Estimated by a model fitted to DFT

## zircon-type ZrSiO4 (I4_1/amd, #141), interstitial platinum diffusion, charge state +2
estimated r2SCAN results
migration barrier: 1.06 eV

## alpha-gallium(III) nitride, lithium–sodium complex (Li(Ga)–Na(i))
ML-HSE06 results
binding energy E_b (positive if bound) for neutral defects: 3.73 eV

## 4H-carborundum, titanium–chlorine complex (Ti(Si)–Cl(i))
ML-estimated HSE06 results
binding energy E_b (positive if bound) for (Ti(Si)–Cl(i))^× from Ti(Si)′ + Cl(i)^•: 1.59 eV

## diamond (carbon), silver–manganese complex (Ag(C)–Mn(i))
surrogate HSE06 results
remark: shallow levels aren't counted
(0/-) acceptor level above the valence band: 2.87 eV

## zinc-blende indium(III) phosphide, chromium–fluorine complex (Cr(i)–F(i))
ML-estimated HSE06 results
binding energy E_b (positive if bound) for (Cr(i)–F(i))^• from Cr(i)^•• + F(i)′: 0.97 eV

## m-hafnium dioxide, phosphorus–fluorine complex (P(Hf)–F(i))
estimated HSE06 results
binding energy E_b (positive if bound) for E_F at the CBM: -0.1 eV

## molybdenite (molybdenum(IV) sulfide) (P6_3/mmc, #194), nitrogen–antimony complex (NS–SbMo)
estimated HSE06 results
binding energy E_b (positive if bound) for E_F at midgap: -0.26 eV

## hexagonal boron nitride, boron–fluorine complex (B(N)–F(i))
surrogate HSE06 results
binding energy E_b (positive if bound) for (B(N)–F(i))^× from B(N)^× + F(i)^×: 3.16 eV